Surrogate-model predictions for known or invented materials

Sc3In on ZnSe(110) | ML-r2SCAN with HSE06 band edges (remark: this method failed a lab check) | electron barrier height 0.3 eV
Sr26PbO27 (Fm-3m) | ML-r2SCAN and HSE06 | total (electronic + ionic) dielectric constant 22